Estimates from a network trained on simulations for known or invented materials (not calculations):

ML-r2SCAN with hybrid band edges run on 3C-SiC covered by a-Zr₀.₆Ta₀.₄O₂.₂ (remark: a learned potential made the glass; this method failed a lab check) finished: electron tunneling barrier = 1.62 eV
ML-r2SCAN with hybrid band edges run on amorphous Si0.7Hf0.3O2 on AlGaAs2 (remark: a learned potential made the glass; this method failed a lab check) finished: electron tunneling barrier = 2.36 eV
ML-r2SCAN with hybrid band edges run on GaAs covered by a-Si₀.₆Al₀.₄O₁.₈ (remark: a learned potential made the glass; this method failed a lab check) finished: electron tunneling barrier = 3.53 eV
ML-r2SCAN with hybrid band edges run on GaN covered by a-Zr₀.₈Cd₀.₂O₁.₈ (remark: a learned potential made the glass; this method failed a lab check) finished: electron tunneling barrier = 1.07 eV
ML-r2SCAN with hybrid band edges run on GaN covered by a-Dy₀.₉Nb₀.₁O₀.₉₇N₀.₄₂ (remark: a learned potential made the glass; this method failed a lab check; 4f levels left out) finished: electron tunneling barrier = 0.91 eV
ML-r2SCAN with hybrid band edges run on Ga₂AsP covered by a-Sm₀.₆Ta₀.₄O₁.₉ (remark: a learned potential made the glass; this method failed a lab check; 4f levels left out) finished: electron tunneling barrier = 1.39 eV
ML-r2SCAN with hybrid band edges run on GaN covered by a-Sr₀.₅Sm₀.₅O₁.₇₁N₀.₁₉ (remark: a learned potential made the glass; this method failed a lab check; 4f levels left out) finished: electron tunneling barrier = 1.33 eV
ML-r2SCAN with hybrid band edges run on 1L-WS₂ covered by a-In₀.₆Si₀.₄O₁.₇ (remark: a learned potential made the glass; this method failed a lab check) finished: electron tunneling barrier = -0.39 eV
ML-r2SCAN with hybrid band edges run on 4H-SiC covered by a-ErYO₃ (remark: a learned potential made the glass; this method failed a lab check; 4f levels left out) finished: electron tunneling barrier = -0.13 eV
ML-r2SCAN with hybrid band edges run on GaN covered by a-Mg₂Ta₂O₇ (remark: a learned potential made the glass; this method failed a lab check) finished: electron tunneling barrier = 1.67 eV
ML-r2SCAN with hybrid band edges run on amorphous Lu0.7La0.3O0.91N0.39 on GaN (remark: a learned potential made the glass; this method failed a lab check) finished: electron tunneling barrier = 0.86 eV
ML-r2SCAN with hybrid band edges run on GaN covered by a-Nd₀.₆Ge₀.₄O₁.₇ (remark: a learned potential made the glass; this method failed a lab check; 4f levels left out) finished: electron tunneling barrier = 1.52 eV